Estimates from a network trained on simulations for materials that may not exist (not simulated directly):

| Compound | Space group | Functional | Maximum integrated spin magnetization within an atomic sphere [Bohr magnetons] |
|---|---|---|---|
| PdCoY3 | C2/m | ML-r²SCAN | 1.19 |
| IrFeI6 | P-31c | ML-r2SCAN+U+rVV10 | 3.92 |
| Co16SiC4 | C2/m | ML-r²SCAN | 1.79 |
| Ni4Co5V | P4/mmm | ML-r²SCAN | 1.97 |
| KAgGd2O4 | Cmcm | ML-r²SCAN | 6.91 |
| MoInCr2Hf6N5 | Cmcm | ML-r²SCAN | 2.16 |
| Pb4CuCd4AlO12 | R3m | ML-r2SCAN+U | 0.66 |
| AlMoO4F | C2/c | ML-r2SCAN+U | 0.87 |